Estimates from a network trained on simulations (not calculations):

TiFeRuSi (F-43m), Al-for-Si substitution, in the growth that favours it most / ML-r²SCAN with HSE06 band edges (remark: further charges may be stable) / defect formation energy at the valence band maximum (q = -1) 0.2 eV